Estimates, from a fitted model

# ML-estimated highest phonon frequency of Rb3TiO8: 858 wavenumbers
# ML-estimated highest phonon frequency of rhombohedral AgBi(TaSe<sub>3</sub>)<sub>2</sub> (R-3, no. 148): 232 wavenumbers
# ML-estimated highest phonon frequency of orthorhombic CuGeSe<sub>3</sub> (Pmma, no. 51): 308 wavenumbers
# ML-estimated highest phonon frequency of Ba<sub>2</sub>LuNbO<sub>6</sub>: 804 wavenumbers
# ML-estimated highest phonon frequency of Na6Mo2O7: 770 wavenumbers
# ML-estimated highest phonon frequency of SnPd<sub>2</sub>Bi<sub>2</sub>: 173 wavenumbers
# ML-estimated highest phonon frequency of FeTeF<sub>7</sub>: 582 wavenumbers
# ML-estimated highest phonon frequency of EuZn<sub>2</sub>Sb<sub>0.6</sub>P<sub>1.4</sub>: 263 wavenumbers